Surrogate-model predictions

With ML-estimated HSE06, we obtain for La in place of one Hf atom beside Ge in place of one Si atom in hafnon (HfSiO4) a binding energy (positive if they attract) (Ge_Si(0) + La_Hf(+1) → Ge_Si–La_Hf(+1)) of -0.06 eV.